Machine-learning estimates, not calculations

formula, space group, case, theory, pairing energy (energy released on pairing) for Al_{C}^•• + Al_{Si}^× → (Al_{C}–Al_{Si})^•• [eV]
3C-SiC, "F-43m, cubic", pair made of an aluminum-on-silicon substitution and an aluminum-on-carbon substitution, ML-predicted HSE06, 1.47